Estimates for ideal, clean interfaces

cubic ZnSe(110)/tetragonal HgCdTe2(100) [zincblende (110)]
functional: surrogate r2SCAN+rVV10
work of separation: 0.23 J m-2

Td-WTe2(001)/tetragonal Mo3B2(110)
functional: surrogate r2SCAN+rVV10
work of separation: 1.59 J m-2

P2/c InTaO4(010) on P2/c InNbO4(010)
functional: surrogate r2SCAN+rVV10
work of separation: 2.2 J m-2

P6/mmm LaZn5(0001) on Pm-3m TmTl(111)
functional: surrogate r2SCAN+rVV10
work of separation: 2.49 J m-2